A fitted model's guesses (not first-principles results):

compound, symmetry, method, shear modulus [GPa]
orthorhombic Sr2BiO2(AsO4), "Cmc21, orthorhombic", ML-r2SCAN+rVV10, 28.5
rhombohedral Ti6Fe3Sb3C5F19, "R-3, rhombohedral", ML-r2SCAN, 20.9
rhombohedral Y2B2O, "R-3m, rhombohedral", ML-r2SCAN, 126
Na8Ge2TeSe7, Pmn21, ML-r2SCAN+rVV10, 9.5
cubic Zr4Co3Ir, "Im-3m, cubic", ML-r2SCAN, 69
cubic AgPt5Se8, "F-43m, cubic", ML-r2SCAN, 20.0
trigonal Mo2O(GdO3)2, "P321, trigonal", ML-r2SCAN+U, 77
monoclinic PbNb2Se4, "P21/c, monoclinic", ML-r2SCAN+rVV10, 28.1
orthorhombic Y3Mn2Si3, "Cmcm, orthorhombic", ML-r2SCAN, 66
rock-salt TbS, -, ML-r2SCAN+rVV10, 52
orthorhombic Y4Rh13C4, "Cmmm, orthorhombic", ML-r2SCAN, 84
monoclinic ScTh5C6, "C2/m, monoclinic", ML-r2SCAN, 72